Surrogate-model predictions

| Compound | Functional | Remark | Result |
|---|---|---|---|
| AlB2-type YSi₂ (112̄0) on an orthorhombic Ba₂ZnBi₂ (110) substrate | ML-estimated r2SCAN+rVV10 | this method failed a lab check: work of separation | interface separation energy 0.69 J m⁻² |
| rock-salt HoN (100) on a wurtzite-derived Mg₂PN₃ (100) substrate | ML-estimated r2SCAN+rVV10 | - | interface separation energy 1 J m⁻² |
| trigonal B₂O₃ (011̄1) on a cubic TiCoSb (110) substrate | ML-estimated r2SCAN+rVV10 | - | interface separation energy 0.45 J m⁻² |
| tetragonal FePt (001) on a fcc Pb (100) substrate | ML-estimated r2SCAN+rVV10 | - | interface separation energy 2.26 J m⁻² |
| hexagonal TiB₂ (0001) on a monoclinic BiVO₄ (110) substrate | ML-estimated r2SCAN+rVV10 | this method failed a lab check: work of separation | interface separation energy 3.72 J m⁻² |
| chalcopyrite CaGeN₂ (100) on a tetragonal ZnGeP₂ (100) substrate | ML-estimated r2SCAN+rVV10 | - | interface separation energy 1.95 J m⁻² |
| cubic ScAs (100) on a hexagonal ZnO (112̄0) substrate | ML-estimated r2SCAN+rVV10 | this method failed a lab check: work of separation | interface separation energy 2.39 J m⁻² |
| orthorhombic Ru₂Si (001) on a tetragonal CuGaSe₂ (110) substrate | ML-estimated r2SCAN+rVV10 | this method failed a lab check: work of separation | interface separation energy 2.3 J m⁻² |
| bcc Mo (111) on a hexagonal Cd (0001) substrate | ML-estimated r2SCAN+rVV10 | - | interface separation energy 2.41 J m⁻² |
| MAX-phase Ti₂GaN (0001) on a cubic ZnS (111)B substrate | ML-estimated r2SCAN+rVV10 | this method failed a lab check: work of separation | interface separation energy 3.22 J m⁻² |
| fcc Th (100) on a rhombohedral BaTiF₆ (112̄0) substrate | ML-estimated r2SCAN+rVV10 | this method failed a lab check: work of separation | interface separation energy 1.01 J m⁻² |
| Tl(0001) on LiCl(110) (rock salt structure) | ML-estimated r2SCAN+rVV10 | this method failed a lab check: a work of adhesion's change between two substrates | work of interfacial separation per unit area 0.31 J m⁻² |